Estimated by a model fitted to DFT

estimated r2SCAN+rVV10 run on cobalt(10-11) (P63/mmc) with a zirconium dihydride (101) (I4/mmm) overlayer finished: ideal work of separation = 3.08 J/m2
estimated r2SCAN+rVV10 run on TlErS2(0001) (R-3m) with a Pt3Te4(0001) (R-3m) overlayer (remark: this method failed a lab check: work of separation) finished: ideal work of separation = 0.29 J/m2
estimated r2SCAN+rVV10 run on platinum(111)/N-terminated Ti3AlN(001) (remark: this method has passed no lab check, and failed one on pairs that react) finished: ideal work of separation = 4.47 J/m2
estimated r2SCAN+rVV10 run on scandium monoselenide (100) (Fm-3m) with a hafnium tritelluride (001) (P21/m) overlayer finished: ideal work of separation = 1.08 J/m2